Approximate values from a learned model (not first-principles results)

crystal & theory & remark & electron barrier height [eV] \\
\hline
TaNi$_{2}$/InAlAs$_{2}$(001) interface & ML-r²SCAN with HSE06 band edges & this method failed a lab check & 0.6 \\
Hf$_{3}$Rh$_{5}$/SiGe(110) interface & ML-r²SCAN with HSE06 band edges & this method failed a lab check & 0.7 \\
ScGa2 on Si(110), with segregated Zn & ML-r²SCAN with HSE06 band edges & this method failed a lab check & 0.4 \\
Cr$_{3}$Ge/c-BN(001) interface & ML-r²SCAN with HSE06 band edges & this method failed a lab check & 3.3 \\
Rh$_{2}$Sn/Si(100) interface, with interfacial As & ML-r²SCAN with HSE06 band edges & this method failed a lab check & 0.5 \\
PtPb4 on SiGe(001) & ML-r²SCAN with HSE06 band edges & this method failed a lab check & 0.8 \\
ScPt3 on InAlAs2(001) & ML-r²SCAN with HSE06 band edges & this method failed a lab check & 0.5 \\
Pd$_{2}$As/O-terminated diamond(111) interface & ML-r²SCAN with HSE06 band edges & this method failed a lab check & 3.9 \\
CrSi/3C-SiC(110) interface & ML-r²SCAN with HSE06 band edges & this method failed a lab check & 0.5 \\
ScIr2 on InP(001) & ML-r²SCAN with HSE06 band edges & this method failed a lab check & 0.2 \\
Zr$_{3}$Co/AlN(10$\bar{1}$0) interface & ML-r²SCAN with HSE06 band edges & this method failed a lab check & 2.5 \\
Zr$_{3}$Si$_{2}$/4H-SiC(000$\bar{1}$) interface & ML-r²SCAN with HSE06 band edges & this method failed a lab check & 1.3 \\